These calculated values have been blurred a little, so none is exact

When C in place of one Al atom paired with substitutional N on the O sublattice in sapphire (Al2O3) is calculated with approximate HSE06, the energy released by the reaction C_Al(-1) + N_O(-1) → C_Al–N_O(-2) is 1.9 eV.

We ran approximate HSE06 on the F_O substitutional defect and one Sc atom in place of a host Hf atom on neighbouring sites in m-HfO2 and found that its binding energy with pair and constituents neutral is 5.55 eV.

We ran approximate HSE06 on substitutional nitrogen on the oxygen sublattice next to a vacancy on the oxygen site in α-quartz SiO2 (remark: N_O–v_O(+2) has rearranged away from the named sites) and found that its binding energy (positive if they attract) (N_O(0) + v_O(+2) → N_O–v_O(+2)) is 1.17 eV.

We ran approximate HSE06 on F at a site normally held by O immediately neighbouring F at a site normally held by O in rutile GeO2 [P42/mnm] and found that its binding energy for all-neutral constituents is -0.58 eV.